Surrogate-model predictions

[estimated r2SCAN+rVV10] V3Si(111) on a HfSi(001) substrate: interface separation energy = 3.9 J/m^2
[estimated r2SCAN+rVV10] Fm-3m ThSe(100) on P63/mmc LaSeF(0001) (remark: this method failed a lab check: work of separation): interface separation energy = 0.9 J/m^2